Predictions of a model fitted to DFT for known or invented materials.

Task: estimate the ML-r2SCAN+rVV10 result for PrCd(111) on LaCrO3(110) (remark: this method failed a lab check).
Answer: work of separation 2.3 J/m^2

Q: What does ML-r2SCAN+rVV10 give for TlCl(110) on PbS(100) (remark: this method failed a lab check)?
A: The work of separation is 0.4 J/m^2.